In place of calculations or measurements, all entries below give a machine-learned model's estimate of what the named method would yield. Some random noise has been added.

In the ML-predicted r2SCAN description of an interface between TiSi and SiGe(001) containing P substituting for Si (remark: an idealized interface), the segregation energy (final minus initial energy as the dopant leaves the semiconductor interior for the best interface site) is -1.6 eV.
We report the ML-predicted HSE06 defect-pair binding energy for the H_i defect paired with one Bi atom in place of a host As atom at nearest-neighbour distance in In0.5Ga0.5As, with In and Ga in alternate (001) planes (the real alloy is mostly random) (remark: all defects neutral) as about 0.2 eV.
Using ML-predicted r2SCAN+rVV10, we find that the relaxed adhesion energy (work per area to split the interface, minimized over which surface keeps the impurity) for the K(110)-on-C-ended W2C(110) (ζ-Fe2N structure) interface carrying a sheet density of 3.3e14 Si atoms per cm² (remark: this method has passed no lab check, and failed one on pairs that react) is about 1.3 J/m2.
The bulk-to-interface segregation energy obtained with ML-predicted r2SCAN for substitutional In on the Si site where Pt meets Si(110) (remark: an idealized interface) is about -1.8 eV.
Evaluating the solute segregation energy (energy with the dopant at its preferred interface site less that with it in the semiconductor) for Te occupying one Si site at the interface that Si(001) forms with YH2 (remark: an idealized interface) with ML-predicted r2SCAN gives -2.8 eV.
Going by ML-predicted HSE06, the interstitial detachment energy (cost of moving the added interstitial far from the cluster, all species neutral) for the vacancy-centred Be2V cluster in Si with the Fe_i defect attached should be about 2.3 eV.
The table lists the ML-predicted HSE06 pairing energy (isolated neutral defects minus neutral pair, positive if bound) for the Fe_i defect and F at an interstitial site side by side in WS2 (P63/mmc) as 2.1 eV.
In the ML-predicted HSE06 description of an interstitial Ni atom bound to the vacancy-dopant cluster Se3V in silicon, the trap binding energy (last interstitial only, all species neutral, positive if trapped) is 1.7 eV.
The ML-predicted r2SCAN bulk-to-interface transfer energy (dopant energy at the best interface site minus that in the semiconductor) for the Ta interstitial at the buried interface of BaSi-covered Ge(111) (remark: an idealized interface) is -3.2 eV.
The ML-predicted HSE06 data give the binding energy (energy released when two neutral defects form a neutral pair) for Ag at a site normally held by Y directly beside the Si_O substitutional defect in Y2O3 (Ia-3) as 3.83 eV.
Our ML-predicted r2SCAN estimate of the relaxed separation energy per unit area for MnP-type NiSi(111) coated with NiAl(110), with B at a dose of 3.5e14 cm^-2 at the boundary (remark: not checked against measurements) is 2.7 J/m².
Method: ML-predicted HSE06; property: capture energy (drop in energy on adding one neutral interstitial to the neutral cluster); structure: an interstitial Ti atom added to a monovacancy with four S substituted in its first shell in germanium; value: 2.5 eV.
The ML-predicted HSE06 data give the binding energy (drop in energy from two distant neutral defects to one neutral pair) for Sb at a site normally held by Ge and a single S interstitial in adjacent positions in the Ge lattice as 0.4 eV.
